formula, space group, method, E_form [eV atom⁻¹]
Co3Ge28Pd, I4/mmm, ML-r2SCAN, 0.09
Rh5Pd5Sn8Zr4Hf4, P-43m, ML-r2SCAN, -0.84